Estimates for ideal, clean interfaces

Compound; Theory; Remark; Work of separation [J/m²]
P63/mmc V2GaC(0001) on Pm-3m HoTl(111); ML-predicted r2SCAN+rVV10; -; 3
Al(001) in contact with YTaO₄(−111); ML-predicted r2SCAN+rVV10; this method failed a lab check: a work of adhesion's change between two substrates; 0.8
film of cubic InTe(111) on rhombohedral InGaZnO₄(11-20); ML-predicted r2SCAN+rVV10; this method failed a lab check: work of separation; 0.9
P21/c Pd7Se2(001) on Pnma CaSnO3(100); ML-predicted r2SCAN+rVV10; this method failed a lab check: work of separation; 1.2
film of tetragonal CuAl₂(101) on hexagonal Ti₂AlN(0001); ML-predicted r2SCAN+rVV10; -; 3.9
I4/mmm In(001) on Pnma NiSi(001); ML-predicted r2SCAN+rVV10; -; 1.9
CuZn(110) on TiSi2(010) (C49 structure); ML-predicted r2SCAN+rVV10; this method has passed no lab check, and failed one on pairs that react; 3.3
F-43m YNiSb(110) on I-42d CuAlS2(110); ML-predicted r2SCAN+rVV10; -; 1.2